README: all listed values are machine-learned estimates of what the stated method would give and should not be cited as calculations or measurements. Some random noise has been added.

The short answer is that the surrogate r2SCAN separation energy per unit area (after relaxation, impurity kept on the side that minimizes the energy) for Ag(111) in contact with B-ended TiB2(0001) (aluminium diboride structure) across an interface containing 10.8 S atoms per square nanometre (remark: not checked against measurements) is 0.36 J/m2.
With exchange and correlation described by surrogate HSE06, the neutral binding energy (referenced to the two isolated neutral defects, positive if pairing is favoured) for the Hf_Si substitutional defect and a single C interstitial in adjacent positions in the SiGe (F-43m) lattice is 2.01 eV.
The surrogate r2SCAN data give the energy of segregation (dopant at the optimal interface site minus dopant in the semiconductor) for a single Na interstitial at the interface between Nb3Ga and Ge(110) (remark: an idealized interface) as -0.6 eV.
We report the surrogate r2SCAN relaxed interfacial work of separation for the Cu(111)-on-B-ended rhenium diboride-type ReB2(0001) interface carrying 9.8 atoms of O per square nanometre (remark: not checked against measurements) as about 0.4 J/m².
Turning to a layer of Mo(110) on a substrate of AlPO4(10-12) (berlinite structure) with 5.9e14 atoms/cm² of Mn sandwiched between them (remark: this method failed a lab check: a work of adhesion's change between two substrates), the surrogate r2SCAN+rVV10 relaxed work of separation amounts to about 1.41 J/m².
Method: surrogate HSE06; property: neutral-pair binding energy (positive when the pair is more stable than its separate neutral parts); structure: SiC (F-43m) with Sb at a site normally held by C sitting right next to an interstitial Hf atom; value: 0.3 eV.
For the work of separation (relaxed separated slabs minus the joined interface, per unit area, with the impurity on its preferred side) for the Cu3Au(111)-on-IrO2(101) (rutile structure) interface carrying 1.1e15 Al atoms per square centimetre (remark: this method has passed no lab check, and failed one on pairs that react), the surrogate r2SCAN+rVV10 value is about 3.3 J/m2.
The surrogate HSE06 result for the defect-defect binding energy of the 1NN complex of a single Fe interstitial with W at a site normally held by Si in Si (Fd-3m) (remark: all defects neutral) is 2.37 eV.
In surrogate HSE06, the pairing energy (isolated neutral defects minus neutral pair, positive if bound) associated with the nearest-neighbour pair of Mg occupying one Ge site and one Sc atom in an interstitial position in SiGe, ordered as zinc blende (the real alloy is random) is about 2.40 eV.
In surrogate HSE06, the binding energy (cost of moving the two defects far apart, all species neutral) associated with the nearest-neighbour pair of an extra O atom between lattice sites and the H_i defect in AlAs is 2.2 eV.
Surrogate r2SCAN puts the relaxed film-substrate work of separation for NiAl(110) on rock salt-type TiC(110) with 8.8e14 atoms/cm² of H between them (remark: not checked against measurements) at 1.8 J/m2.
